# Approximate values from a learned model for possibly hypothetical materials

When HfAs₄S₆O₆ (Ama2) is calculated with ML-DFT-r2SCAN, the mean sound speed is 1.8 km/s.